# Properties predicted by machine learning for materials that may not exist (not first-principles results)

Calculations on LaAsO in P4/nmm with ML-r2SCAN yield a predicted bandgap energy of 0.0 eV.
With ML-r2SCAN, we obtain for CaPt(TeN3)2 in C2 a G of 19 GPa.
Calculations on tetragonal AlGaHgTe4 in I-4 with ML-r2SCAN+rVV10 yield a hole effective mass m_h* of 0.6 mₑ.
Calculations on Bi3Mn on amorphous HfO2 with ML-r2SCAN (remark: a learned potential made the glass; this method failed a lab check) yield an effective work function (EWF) of 4.4 eV.
Calculations on monoclinic F6LaRb3 in P2_1/c with ML-HSE06 yield a predicted bandgap energy of 8.2 eV.
Calculations on the (221) surface of Zr8O2N3 in C2/m with ML-r2SCAN yield a workfunction of 3.3 eV.
With ML-r2SCAN, we obtain for LaRh2 on a 6H-SiC(0001) substrate an interfacial energy per unit area (γ_int) of 0.9 J/m2.
Calculations on rhombohedral AlMg2S8Sc3 in R-3m with ML-r2SCAN yield a B_0 of 78 GPa.
Calculations on amorphous Hf-Ti-Zr-Nb-O (cation ratio Hf:Ti:Zr:Nb = 34:33:20:13) with ML-r2SCAN (remark: a learned potential made the glass) yield a static dielectric constant of 23.
Calculations on RbLiSeO3·2H2O in P1 with ML-r2SCAN and r2SCAN+rVV10 yield a high-frequency dielectric constant of 2.5.
Calculations on Ni on Ga's site in Ga2GeAs2 in Imm2 (in the growth that favours it most) with ML-r2SCAN with HSE06 band edges (remark: further charges may be stable) yield an energy of defect formation with the Fermi level at the gap centre of 1.4 eV.
With ML-HSE06, we obtain for a C substitutional on O in tetragonal InO in I4/mmm (remark: further charges may be stable) a charge-state transition level (0/+) referenced to the VBM of 0.7 eV.
With ML-r2SCAN, we obtain for the Zr impurity in Mo at T = 650 K a GB segregation free energy of -0.6 eV.
With ML-r2SCAN with hybrid band edges, we obtain for amorphous Lu0.8B0.2O1.5 on Si (remark: a learned potential made the glass; this method failed a lab check) a conduction band offset (insulator relative to the semiconductor) of 2.0 eV.
Calculations on amorphous Mg/Si-doped TiO2 (14 cation % Mg and 6 cation % Si) with ML-HSE06 (remark: a learned potential made the glass) yield a predicted band gap including tail states of 3.9 eV.
With ML-r2SCAN+rVV10, we obtain for orthorhombic C5H4INHf in Pnma an electron effective mass of 4 mₑ.
With ML-r2SCAN, we obtain for amorphous germanium-silicon-selenium (10 at.% Ge, 51 at.% Si and 39 at.% Se) (remark: a learned potential made the glass) a static dielectric constant of 10.
With ML-r2SCAN+rVV10, we obtain for amorphous Y94N6 oxynitride with 35% N (remark: a learned potential made the glass) a Young's modulus of 106 GPa.
Calculations on I-42d CuAlS2(110) on P42/mcm AgTaF6(001) with ML-r2SCAN+rVV10 (remark: this method failed a lab check) yield a work per unit area to separate the interface into two free surfaces of 0.7 J/m2.
With ML-r2SCAN, we obtain for Na2B4O7 in I41cd (at 300 K) a phonon thermal conductivity of the isotopically pure crystal of 2.0 W m⁻¹ K⁻¹.
Calculations on K(110) on Sn-ended SrSnO3(010) (orthorhombic perovskite structure) with ML-r2SCAN+rVV10 with HSE06 band edges yield an n-type barrier height of -0.2 eV.
With an ML model of a dielectric-dependent hybrid with spin–orbit coupling, we obtain for the PbSn0.5Ti0.5O3/PbSnO3 interface grown on LaScO3(001) (remark: this method failed a lab check) a conduction band step from the first layer to the second layer of -0.3 eV.
Calculations on an In(101)/rock salt-type KCl(001) stack with ML-r2SCAN+rVV10 with HSE06 band edges yield an n-type barrier height of 2.7 eV.
Calculations on triclinic PaH19C31Cl4O7F2 in P-1 with ML-r2SCAN+rVV10 yield a hole effective mass m_h* of 8 mₑ.
With ML-r2SCAN with HSE06 band edges, we obtain for Mo5Si3 on a Ge(100) substrate (remark: this method failed a lab check) an n-type barrier height of 0.6 eV.
Calculations on amorphous iron-niobium (77 at.% Fe and 23 at.% Nb) with ML-r2SCAN (remark: a learned potential made the glass) yield a per-atom formation energy of 0.1 eV atom⁻¹.
Calculations on β-Al1.25Ga0.75O3/β-Al1.5Ga0.5O3 on β-Ga2O3(−201) with an ML model of a dielectric-dependent hybrid with spin–orbit coupling (remark: this method failed a lab check) yield a valence band step from the second layer to the first layer of 0.1 eV.
Calculations on a Sc substitutional on Ti in Ruddlesden-Popper Ca3O7Ti2 (in the growth environment that most promotes this defect) with ML-r2SCAN with HSE06 band edges (remark: further charges may be stable) yield an energy of defect formation with the Fermi level at the gap centre of 0.2 eV.
With ML-r2SCAN, we obtain for hexagonal Co7Sn11SrU7 in P-62m a G of 49 GPa.
With ML-HSE06, we obtain for cubic Cl9Cs3I2SeTh2 in Pm-3n a predicted bandgap energy of 3.3 eV.
With ML-r2SCAN, we obtain for amorphous Si-Ti-Al-O (cation ratio Si:Ti:Al = 56:23:21) (remark: a learned potential made the glass) a predicted band gap including tail states of 3.2 eV.
Calculations on a N substitutional on As in rhombohedral As4Ga4SZn in R3m with ML-HSE06 (remark: further charges may be stable) yield an acceptor ionization energy (−/0) of 1.5 eV.